| compound | symmetry | method | rms Fermi velocity [×10⁵ m/s] |
|---|---|---|---|
| Ba3Ge2Ga4 | C2/m | ML-r2SCAN | 4.04 |